Machine-learning estimates, not calculations

{"formula": "AgGaSe2(110) (I-42d)/WSe2(0001) (P63/mmc) interface", "xc": "estimated r²SCAN+rVV10", "separation work [J/m^2]": 0.24}
{"formula": "AgScSe2(10-14) (P-3m1)/Si(100) (Fd-3m) interface", "xc": "estimated r²SCAN+rVV10", "separation work [J/m^2]": 1.76}
{"formula": "SiO2(10-11) (P3221)/SrTe(100) (Fm-3m) interface", "xc": "estimated r²SCAN+rVV10", "separation work [J/m^2]": 1.42}
{"formula": "I4/mmm In(001) on I-42d CuInS2(101)", "xc": "estimated r²SCAN+rVV10", "remark": "this method failed a lab check: work of separation", "separation work [J/m^2]": 0.95}
{"formula": "HoTl(111) (Pm-3m)/B6O(10-11) (R-3m) interface", "xc": "estimated r²SCAN+rVV10", "remark": "this method failed a lab check: work of separation", "separation work [J/m^2]": 3.23}
{"formula": "Ge(111) (Fd-3m)/SrZnF4(112) (I41/a) interface", "xc": "estimated r²SCAN+rVV10", "separation work [J/m^2]": 0.94}
{"formula": "Pt3Si(10-1) (C2/m)/NaInS2(10-14) (R-3m) interface", "xc": "estimated r²SCAN+rVV10", "remark": "this method failed a lab check: work of separation", "separation work [J/m^2]": 1.02}
{"formula": "Pm-3m CsAu(100) on Fm-3m MgO(100)", "xc": "estimated r²SCAN+rVV10", "separation work [J/m^2]": 0.39}